Values estimated by a neural network for possibly hypothetical materials (not first-principles results).

B-O glass (35 at.% O, balance B, 2.319 g/cc); ML-r2SCAN+rVV10 (remark: a learned potential made the glass); tensile modulus 205 GPa
amorphous Fe73W11Al11Y5; ML-r2SCAN (remark: a learned potential made the glass; the modulus is about 15% above a fully relaxed glass's); tensile modulus 132 GPa
yttrium silicon tantalum oxide glass (Y0.45Si0.32Ta0.23O1.89); ML-r2SCAN+rVV10 (remark: a learned potential made the glass); tensile modulus 95 GPa
Hf-Te-As-Sb glass (28 at.% Te, 22 at.% As and 12 at.% Sb, balance Hf); ML-r2SCAN+rVV10 (remark: a learned potential made the glass); tensile modulus 52.8 GPa
amorphous Zn78Fe22 oxide; ML-r2SCAN+rVV10 (remark: a learned potential made the glass); tensile modulus 90 GPa
glassy Fe-P-W-B (21 at.% P, 7 at.% W and 6 at.% B, balance Fe); ML-r2SCAN (remark: a learned potential made the glass; the modulus is about 15% above a fully relaxed glass's); tensile modulus 156 GPa
Se-S-W glass (21 at.% S and 5 at.% W, balance Se); ML-r2SCAN+rVV10 (remark: a learned potential made the glass); tensile modulus 11.7 GPa
bismuth lead strontium oxide glass (Bi0.63Pb0.19Sr0.18O1.315); ML-r2SCAN+rVV10 (remark: a learned potential made the glass); tensile modulus 33.8 GPa
amorphous Nb69Y27Ba4 oxynitride with 24% N; ML-r2SCAN+rVV10 (remark: a learned potential made the glass); tensile modulus 106 GPa
indium zinc hafnium zirconium oxide glass (In0.32Zn0.29Hf0.29Zr0.1O1.55); ML-r2SCAN+rVV10 (remark: a learned potential made the glass); tensile modulus 116 GPa
glassy W-Ir-Ti-Hf (25 at.% Ir, 10 at.% Ti and 6 at.% Hf, balance W); ML-r2SCAN (remark: a learned potential made the glass; the modulus is about 15% above a fully relaxed glass's); tensile modulus 197 GPa
amorphous Al79B21 oxynitride with 47% N; ML-r2SCAN+rVV10 (remark: a learned potential made the glass); tensile modulus 181 GPa
La-Si-O glass (cation ratio La:Si = 76:24); ML-r2SCAN+rVV10 (remark: a learned potential made the glass); tensile modulus 79 GPa
Te-As-Sb glass (40 at.% As and 6 at.% Sb, balance Te); ML-r2SCAN+rVV10 (remark: a learned potential made the glass); tensile modulus 20.1 GPa
Ge-S-Se glass (44 at.% S and 12 at.% Se, balance Ge); ML-r2SCAN+rVV10 (remark: a learned potential made the glass); tensile modulus 27.8 GPa
indium silicon magnesium oxide glass (In0.72Si0.22Mg0.06O1.58); ML-r2SCAN+rVV10 (remark: a learned potential made the glass); tensile modulus 99 GPa
glassy Co-Fe-P (21 at.% Fe and 17 at.% P, balance Co); ML-r2SCAN (remark: a learned potential made the glass; the modulus is about 15% above a fully relaxed glass's); tensile modulus 160 GPa
yttrium lanthanum zirconium oxide glass (Y0.52La0.29Zr0.19O1.595); ML-r2SCAN+rVV10 (remark: a learned potential made the glass); tensile modulus 104 GPa
tin lanthanum hafnium zinc oxide glass (Sn0.33La0.25Hf0.22Zn0.2O1.675); ML-r2SCAN+rVV10 (remark: a learned potential made the glass); tensile modulus 109 GPa
SiB0.111 glass (2.229 g/cc); ML-r2SCAN+rVV10 (remark: a learned potential made the glass); tensile modulus 115 GPa
amorphous Si63N26H11 at 2.310 g/cm³; ML-r2SCAN+rVV10 (remark: a learned potential made the glass); tensile modulus 122 GPa
amorphous Ni50Y28Ta22; ML-r2SCAN (remark: a learned potential made the glass; the modulus is about 15% above a fully relaxed glass's); tensile modulus 75 GPa
glassy Co-B (7 at.% B, balance Co); ML-r2SCAN (remark: a learned potential made the glass; the modulus is about 15% above a fully relaxed glass's); tensile modulus 157 GPa
amorphous Si32Hf68; ML-r2SCAN+rVV10 (remark: a learned potential made the glass); tensile modulus 143 GPa
amorphous Al75Sr25 oxide; ML-r2SCAN+rVV10 (remark: a learned potential made the glass); tensile modulus 99 GPa
amorphous W35Ti30Sc20La15 oxide; ML-r2SCAN+rVV10 (remark: a learned potential made the glass); tensile modulus 75 GPa
amorphous Fe74B22Nb4; ML-r2SCAN (remark: a learned potential made the glass; the modulus is about 15% above a fully relaxed glass's); tensile modulus 179 GPa
hafnium yttrium oxide glass (Hf0.57Y0.43O1.785); ML-r2SCAN+rVV10 (remark: a learned potential made the glass); tensile modulus 133 GPa
Al-Te-Sn-Sb glass (31 at.% Te, 13 at.% Sn and 7 at.% Sb, balance Al); ML-r2SCAN+rVV10 (remark: a learned potential made the glass); tensile modulus 48.3 GPa
amorphous Ta49N32Zr19; ML-r2SCAN (remark: a learned potential made the glass; the modulus is about 15% above a fully relaxed glass's); tensile modulus 200 GPa
Si0.78N0.22:H glass (18 at.% H, 2.401 g/cc); ML-r2SCAN+rVV10 (remark: a learned potential made the glass); tensile modulus 119 GPa
amorphous C67Si26N7 at 2.732 g/cm³; ML-r2SCAN+rVV10 (remark: a learned potential made the glass); tensile modulus 273 GPa